These calculated values have been blurred a little, so none is exact

approximate hybrid DFT (HSE06) gives a fluorine substitutional on oxygen complexed with a lanthanum substitutional on hafnium in ferroelectric orthorhombic HfO₂ (remark: the host may rearrange around F_O–La_Hf(+2); the host may rearrange around La_Hf(+1)) a binding energy Eb (F_{O}[+] + La_{Hf}[+] → (F_{O}-La_{Hf})[2+], energy cost of separating the pair) of 0.31 eV.
approximate hybrid DFT (HSE06) predicts that In on Ga's site next to interstitial H in wurtzite GaN [P63mc] has a binding energy Eb (neutral defects, energy cost of separating the pair) of 0.5 eV.